Surrogate-model predictions

According to ML-predicted r2SCAN+rVV10, Ti₃AlN(110) [Pm-3m] covered by RhSi(110) [P2₁3] has a work of separation of 4.4 J/m^2.

At the ML-predicted r2SCAN+rVV10 level, Cu₃Au(100) [Pm-3m] covered by LaS(100) [Fm-3m] shows a work of separation of 1.8 J/m^2.

According to ML-predicted r2SCAN+rVV10, InOF(011) [Fddd] covered by NbB(010) [Cmcm] (remark: this method failed a lab check: work of separation) has a work of separation of 2.9 J/m^2.

At the ML-predicted r2SCAN+rVV10 level, Ba₂ZnN₂(101) [I4/mmm] covered by Pt₂Te₃(0001) [R-3m] (remark: this method failed a lab check: work of separation) shows a work of separation of 0.5 J/m^2.

At the ML-predicted r2SCAN+rVV10 level, TiSi₂(010) [Fddd] covered by TmAu(111) [Pm-3m] shows a work of separation of 3.1 J/m^2.

According to ML-predicted r2SCAN+rVV10, TiSb₂(110) [I4/mcm] covered by Na(110) [Im-3m] has a work of separation of 1.1 J/m^2.

At the ML-predicted r2SCAN+rVV10 level, HfO₂(001) [Pbca] covered by ZnO(10-10) [P6₃mc] shows a work of separation of 1.6 J/m^2.

At the ML-predicted r2SCAN+rVV10 level, AgScO₂(01-12) [R-3m] covered by CoGa₃(100) [P4₂/mnm] (remark: this method failed a lab check: work of separation) shows a work of separation of 1.3 J/m^2.

According to ML-predicted r2SCAN+rVV10, VIr₃(110) [Pm-3m] covered by Dy(10-10) [P6₃/mmc] has a work of separation of 4.9 J/m^2.

At the ML-predicted r2SCAN+rVV10 level, Bi(01-12) [R-3m] covered by LaZn₅(11-21) [P6/mmm] shows a work of separation of 1.5 J/m^2.

At the ML-predicted r2SCAN+rVV10 level, TaIrTe₄(001) [Pmn2₁] covered by Co(0001) [P6₃/mmc] shows a work of separation of 1.4 J/m^2.

At the ML-predicted r2SCAN+rVV10 level, a Tl(0001)/KCl(110) (rock salt type) stack (remark: this method failed a lab check: a work of adhesion's change between two substrates) shows a work of separation of 0.3 J/m^2.

At the ML-predicted r2SCAN+rVV10 level, HfB₁₂(111) [Fm-3m] covered by LaRh₂(111) [Fd-3m] shows a work of separation of 4.6 J/m^2.

At the ML-predicted r2SCAN+rVV10 level, YAg(110) [Pm-3m] covered by PtGe₂(110) [Pnnm] shows a work of separation of 2.2 J/m^2.

At the ML-predicted r2SCAN+rVV10 level, Cr₂O₃(01-12) [R-3c] covered by SiO₂(10-10) [P3₂21] shows a work of separation of 3.6 J/m^2.

At the ML-predicted r2SCAN+rVV10 level, a Ca(001)/LaB₆(111) (calcium hexaboride type) stack (remark: this method has passed no lab check, and failed one on pairs that react) shows a work of separation of 1.4 J/m^2.

According to ML-predicted r2SCAN+rVV10, Ni₃C(01-12) [R-3c] covered by Nb₂C(100) [Pnma] has a work of separation of 4.5 J/m^2.

At the ML-predicted r2SCAN+rVV10 level, KLaTe₂(10-14) [R-3m] covered by HfH₂(112) [I4/mmm] (remark: this method failed a lab check: work of separation) shows a work of separation of 1.2 J/m^2.

According to ML-predicted r2SCAN+rVV10, a TiN(001)/HfN(110) (rock salt type) stack (remark: this method has passed no lab check, and failed one on pairs that react) has a work of separation of 2.4 J/m^2.

At the ML-predicted r2SCAN+rVV10 level, Fd-3m LaRu2(100) on Pm-3m Cu3Au(100) shows a work of separation of 3.4 J/m^2.

At the ML-predicted r2SCAN+rVV10 level, Cmcm NiB(111) on I-4 BAsO4(100) (remark: this method failed a lab check: work of separation) shows a work of separation of 0.8 J/m^2.

According to ML-predicted r2SCAN+rVV10, I4/mmm TiAl3(001) on P4/nmm SmSF(001) (remark: this method failed a lab check: work of separation) has a work of separation of 2.1 J/m^2.

At the ML-predicted r2SCAN+rVV10 level, CdSnP₂(110) [I-42d] covered by Ag(110) [Fm-3m] (remark: this method failed a lab check: work of separation) shows a work of separation of 1.4 J/m^2.

According to ML-predicted r2SCAN+rVV10, I4/mcm Mo5Si3(101) on P3221 SiO2(10-10) (remark: this method failed a lab check: work of separation) has a work of separation of 3.1 J/m^2.